Estimated by a model fitted to DFT

We ran ML-predicted HSE06 on a complex of a sulfur atom occupying an oxygen site and an iron atom at an interstitial site in monoclinic ZrO2 (remark: shallow levels aren't counted) and found that its distance of the +6/+5 level below the conduction band is 4.24 eV.

We ran estimated HSE06 on Ga on Si's site next to interstitial O in beta-SiC and found that its energy released by the reaction Ga_Si(-1) + O_i(0) → Ga_Si–O_i(-1) is -0.16 eV.

We ran ML-estimated r2SCAN on Fe_Al bound to a nearest-neighbour Al vacancy carrying total charge -1 in α-Al2O3 and found that its kinetic barrier to long-range diffusion is 2.66 eV.

When Ba on Hf's site next to La on Hf's site in monoclinic HfO2 is calculated with ML-HSE06, the binding energy (positive if they attract) (Ba_Hf(0) + La_Hf(0) → Ba_Hf–La_Hf(0)) is 0.7 eV.

We ran estimated HSE06 on yttrium in place of one gallium atom next to a hydrogen atom at an interstitial site in α-GaN and found that its binding energy (positive if they attract) (Y_Ga(0) + H_i(+1) → Y_Ga–H_i(+1)) is 0.54 eV.

When a complex of Nb in place of one B atom and a Co interstitial in hexagonal BN is calculated with ML-predicted HSE06 (remark: shallow levels aren't counted), the +1/0 charge-state transition energy above the VBM is 3.18 eV.